Predictions of a model fitted to DFT for real and hypothetical materials (not simulated directly)

When Sc6Rh5Si (space group Cmmm) is calculated with ML-r²SCAN, the mean atomic volume is 17 A^3/atom.